A fitted model's guesses for materials that may not exist (not first-principles results).

crystal, symmetry, method, Drude plasma frequency [eV]
Pd8Cu2Sn, "C2/m, #12", ML-r2SCAN, 3.99